amorphous Zn0.71Al0.13Sn0.1Si0.06O1.23
functional: ML-r2SCAN+rVV10
remark: a learned potential made the glass
formation energy per atom: -1.9 eV atom⁻¹

amorphous Si47P16Zr17Ga20
functional: ML-r²SCAN
remark: a learned potential made the glass
formation energy per atom: -0.1 eV atom⁻¹